Estimates from a network trained on simulations for materials that may not exist (not simulated directly):

With ML-DFT-LDA, we obtain for tetragonal intermetallic Co$_2$ZnGa(001) (space group P4/mmm) a work function φ of 4.5 eV.